# Predictions of a model fitted to DFT for known or invented materials (not simulated directly)

| Formula | Theory | Remark | Result |
|---|---|---|---|
| HgₓZn₁₋ₓSe (x = 0.125)/In₀.₂₅Ga₀.₇₅As₀.₇₅P₀.₂₅, strained to Al₀.₉₃₇₅Ga₀.₀₆₂₅As (001) | ML-HSE06 + spin-orbit coupling | this method failed a lab check | CBO (In₀.₂₅Ga₀.₇₅As₀.₇₅P₀.₂₅ − Hg₀.₁₂₅Zn₀.₈₇₅Se) 0.03 eV |
| GaAs₁₋ₓSbₓ (x = 0.625)/In₀.₄₃₇₅Al₀.₃₁₂₅Ga₀.₂₅As, strained to In₀.₃₇₅Ga₀.₆₂₅As (001) | ML-HSE06 + spin-orbit coupling | this method failed a lab check | CBO (In₀.₄₃₇₅Al₀.₃₁₂₅Ga₀.₂₅As − GaAs₀.₃₇₅Sb₀.₆₂₅) -0.25 eV |